Formula	Symmetry	Functional	Result
monoclinic CaY2ThTe6	#12	ML-r²SCAN+rVV10	bulk elastic modulus 27.6 GPa
Na3Sr2TaO6	C2/m	ML-DD-RSH-CAM with spin-orbit coupling	predicted band gap 7.31 eV